Neural-network predictions (not first-principles results)

hexagonal V₂SnPd (P6₃/mmc, No. 194), point defect v_Pd (q = 0), under palladium-rich conditions by ML-r2SCAN => formation energy 1.82 eV
SrGeO4H2 (I-42d), H vacancy by ML-HSE06 (remark: further charges may be stable) => transition level above valence band (+1/0) 1.44 eV
amorphous lanthanum germanium zirconium oxide (Ge/(La+Ge+Zr) = 0.12, Zr/(La+Ge+Zr) = 0.11) by ML-r2SCAN+rVV10 (remark: a learned potential made the glass) => formation energy -3.50 eV/atom
amorphous lead calcium oxide (Pb₀.₇₄Ca₀.₂₆O) by ML-r2SCAN (remark: a learned potential made the glass) => static dielectric constant 17.3
β-Al₀.₅In₀.₅GaO₃/β-Al₀.₅In₀.₂₅Ga₁.₂₅O₃ heterojunction, strained to β-Al₀.₅Ga₁.₅O₃ (001) by an ML model of a dielectric-dependent hybrid + spin-orbit coupling (remark: this method failed a lab check) => hole barrier from the first layer into the second 0.18 eV
Ba3Sn5Sb4O23 (P-43m) by ML-r2SCAN => shear modulus 58 GPa
tetragonal YMg₂Rh₂ (P4/mbm, No. 127) by ML-r2SCAN => plasma frequency 3.83 eV
triclinic Ca₂MnGaTe₅ (P1, No. 1) by ML-r2SCAN (remark: without LO-TO splitting) => highest zone-center phonon 238 cm-1
amorphous MgSiSrON (25.9 at.% Mg, 13 at.% Si, 7.4 at.% Sr, 42.4 at.% O and 11.3 at.% N) by ML-r2SCAN (remark: a learned potential made the glass) => estimated gap with tail states 2.90 eV
orthorhombic MgZr₃N (Pmn2₁, No. 31) by ML-r2SCAN => formation energy -0.77 eV/atom
Cu2MgTiS4 (I-42m), (102) surface, from the bulk band edges by ML-r2SCAN => ionization potential 5.53 eV
a-SiO₂/a-HfO₂ interface with Dy–Tl oxide interlayer (cation ratio 50:50, total cation dose 3.6×10¹⁴ cm⁻²) by ML-r2SCAN (remark: a learned potential made the glass; this method failed a lab check; the HfO2 is largely crystalline) => threshold shift -0.796 V